Learned estimates of DFT results (not simulated directly).

Task: estimate the ML model of a dielectric-dependent hybrid with spin–orbit coupling result for the PbZrO3/BiY0.5Al0.5O3 heterojunction, pseudomorphic on Ba0.5Pb0.5Zr0.5Ge0.5O3(001) (remark: this method failed a lab check).
Answer: conduction-band edge of BiAl0.5Y0.5O3 above that of PbZrO3 -0.24 eV

Q: What does ML-r2SCAN+rVV10 give for Co2 Sn1 Te5 (Pnma)?
A: The predicted energy gap is 0.00 eV.

Q: What does ML-r2SCAN+rVV10 with HSE06 band edges give for N_Te in Al1 Ba1 Ga1 Te4 (P4/nbm) (remark: further charges may be stable)?
A: The E(0/-1) - E_VBM is 0.46 eV.

Task: estimate the ML-r²SCAN result for Co3 W1 (Fm-3m).
Answer: enthalpy of formation 0.15 eV per atom

Task: estimate the ML-r2SCAN+rVV10 with HSE06 band edges result for monolayer BiOCl supported on Pd(111) (remark: this method failed a lab check).
Answer: E_c − E_F at the interface 0.07 eV

Task: estimate the ML-r2SCAN+rVV10 result for non-crystalline 67Ta2O5-33Al2O3 (mol%) (remark: a learned potential made the glass).
Answer: mass per unit volume 6.49 g cm⁻³

Q: What does ML-HSE give for a (110) slab of Ga2 In6 O8 Zr1 (Fm-3m) (from the bulk band edges)?
A: The ionisation energy is 4.68 eV.

Q: What does ML-r2SCAN+rVV10 give for Pm-3m Ti3InN(100) on R-3m Sb2Te3(0001) (remark: this method failed a lab check)?
A: The work per unit area to separate the interface into two free surfaces is 1.63 J/m2.

Q: What does ML-r2SCAN+rVV10 with HSE06 band edges give for a Pd(111) coating on YOF(0001)?
A: The E_c − E_F at the interface is 3.85 eV.

Task: estimate the ML-HSE06 with spin–orbit coupling result for the In0.4375Ga0.5625As0.375Sb0.625/Ga0.5In0.5As heterojunction, pseudomorphic on Al0.75Ga0.25As(001) (remark: this method failed a lab check).
Answer: valence-band edge of In0.4375Ga0.5625As0.375Sb0.625 above that of In0.5Ga0.5As 0.78 eV

Task: estimate the ML-r2SCAN with HSE06 band edges result for the CuAl/CdSe(0001) interface (remark: this method failed a lab check).
Answer: E_c − E_F at the interface -0.32 eV

Task: estimate the ML-HSE result for C16H26N2O7 (P1).
Answer: predicted energy gap 5.36 eV

Q: What does ML-HSE give for Na1 O6 Pt3 (C2/m)?
A: The predicted energy gap is 1.15 eV.

Q: What does ML-r2SCAN with HSE06 band edges give for the Cu2Sb/O-terminated diamond(111) interface (remark: this method failed a lab check)?
A: The E_c − E_F at the interface is 4.10 eV.

Task: estimate the ML-r²SCAN result for amorphous SiO2/HfO2 with an oxide layer of 75% Na and 25% Sc (remark: a learned potential made the glass; this method failed a lab check; the HfO2 is largely crystalline).
Answer: threshold-voltage change (ΔV_TH) -1.308 V

Q: What does ML-HSE give for SiB3P3H44C28 (R-3)?
A: The predicted energy gap is 5.20 eV.

Task: estimate the ML-r²SCAN result for As1 Ge3 Ir4 Ni2 (P-6).
Answer: B_0 216 GPa

Task: estimate the ML-r²SCAN result for As3 Rb1 Zn4 (R-3m).
Answer: enthalpy of formation -0.37 eV per atom

Task: estimate the ML-r²SCAN result for neutral Va_Cl in Al1 Cl3 (Pm-3m) (Cl-rich conditions).
Answer: formation enthalpy 3.59 eV

Task: estimate the ML-r²SCAN result for neutral Va_N in Cu1 Hf2 N1 (P63/mmc) (N-rich conditions).
Answer: formation enthalpy 4.34 eV

Q: What does ML-r2SCAN+rVV10 give for ordered Mg0.4Cd0.6S (P63mc)?
A: The mean linear CTE at 300 K is 3.8 ×10⁻⁶ K⁻¹.

Q: What does ML-r²SCAN give for a (321) slab of Nb6 Pt1 Rh1 (Pm-3)?
A: The work function φ is 3.87 eV.

Task: estimate the ML-r²SCAN result for Br1 Ge1 P1 (Pnnm).
Answer: shear elastic modulus 10.2 GPa

Task: estimate the ML-r²SCAN result for C4 O1 Sc8 (P-4m2).
Answer: ω_p 1.88 eV

Q: What does ML-r²SCAN give for the (001) surface of Fe2NiGa4 (C2/m)?
A: The r²SCAN adsorption energy of H is -0.49 eV.

Q: What does ML-r²SCAN give for Ba2 Cu4 F4 O11 Te4 (P1)?
A: The electron band mass is 6.4 m0.

Task: estimate the ML-r2SCAN+rVV10 result for a (10-14) slab of ordered TaAsTe2.5S0.5 (R3m).
Answer: surface energy γ 0.35 J/m2

Q: What does ML-HSE give for Ag1 Cl6 Na2 Sb1 (R3)?
A: The predicted energy gap is 3.61 eV.

Q: What does ML-r2SCAN+rVV10 with HSE06 band edges give for Fm-3m CaS(100) on Fm-3m TmN(100) (remark: 4f levels left out)?
A: The valence-band edge of CaS above that of TmN is -1.52 eV.

Task: estimate the ML-r2SCAN+rVV10 result for non-crystalline 65Sc2O3-35P2O5 (mol%) (remark: a learned potential made the glass).
Answer: Young's modulus 94 GPa

Q: What does ML-r2SCAN+rVV10 give for C12H18I2O3S (P21/c)?
A: The electron band mass is 6.7 m0.

Task: estimate the ML-r²SCAN result for Pt and Ca on each other's sites in CaPt2 (P63/mmc) (charge: 0).
Answer: energy cost of swapping two nearby atoms 3.45 eV